Estimates from a network trained on simulations for possibly hypothetical materials (not simulated directly).

SrHf₄N₆ (C2/m), neutral vacancy on the N sublattice, N-rich
functional: ML-r2SCAN meta-GGA
defect formation energy: 3.48 eV

NiMnTaO6 (P42nm), neutral Ni vacancy, Ni-rich
functional: ML-r2SCAN+U
defect formation energy: 5.18 eV

RaCeN2 (P63/mmc), neutral N vacancy, N-rich
functional: ML-r2SCAN meta-GGA
defect formation energy: 1.81 eV

thallium tantalum selenide (Tl₃TaSe₄) (I-43m), neutral vacancy on the Se sublattice, Se-rich
functional: ML-r2SCAN meta-GGA
defect formation energy: 3.29 eV

Sb₂InSe₂ (C2/m), neutral vacancy on the Se sublattice, Se-rich
functional: ML-r2SCAN+rVV10
defect formation energy: 1.78 eV

chromium antimony trisulfide (CrSbS₃) (P2₁/m), neutral vacancy on the Sb sublattice, Sb-rich
functional: ML-r2SCAN+rVV10
defect formation energy: 1.28 eV

Hf₇Ti₃₅Mn₃C₃₀ (Pnma), neutral vacancy on the Ti sublattice, Ti-rich
functional: ML-r2SCAN meta-GGA
defect formation energy: 3.14 eV

Ca₃PbSe₃S (Pm-3m), neutral vacancy on the S sublattice, S-rich
functional: ML-r2SCAN+rVV10
defect formation energy: 4.32 eV